All values below are estimates from a machine-learned model of what the named method would give, not calculations or measurements. Some random noise has been added.

The film-substrate work of separation (including relaxation, with the impurity remaining on the surface where it is more stable) obtained with ML-estimated r2SCAN for Al3Sc(111) on Ti-ended aluminium diboride-type TiB2(0001) with 5.8 atoms/nm² of Zr where the two meet (remark: not checked against measurements) is 3.28 J/m2.
The relaxed work of separation (impurity left on the energetically preferred surface) that ML-estimated r2SCAN+rVV10 assigns to the Ag(111)/rutile-type IrO2(110) boundary decorated with Mg at a coverage of 1/3 ML (remark: this method has passed no lab check, and failed one on pairs that react) is 1.68 J/m².
For the interface segregation energy for Li at an interstitial site at the buried interface of Sc3RuC4-covered Si(110) (remark: an idealized interface), the ML-estimated r2SCAN value is -0.6 eV.
The ML-estimated HSE06 functional places the neutral binding energy (referenced to the two isolated neutral defects, positive if pairing is favoured) for the nearest-neighbour pair of one W atom adsorbed on the sheet and an extra Ni atom on the monolayer in monolayer WSe2 at 2.06 eV.
The entry for a single B interstitial directly beside W at a site normally held by Si in Si records the ML-estimated HSE06 neutral binding energy (referenced to the two isolated neutral defects, positive if pairing is favoured) as 4.24 eV.
If you need the neutral-pair binding energy for Fe occupying one Si site paired with Sc occupying one Si site at nearest-neighbour distance in Si, ML-estimated HSE06 gives 1.7 eV.
Q: What is the ML-estimated r2SCAN interface segregation energy (lowest-energy interface site minus semiconductor bulk site) for the Al interstitial at the interface that Si(110) forms with TiCu2Al (remark: an idealized interface)? A: -2.3 eV.
For a system consisting of Zn substituting for Ge and the Ta_Ge substitutional defect in adjacent positions in the Ge (Fd-3m) lattice, the ML-estimated HSE06 pair binding energy (energy of the isolated neutral defects minus that of the neutral pair) is 0.7 eV.
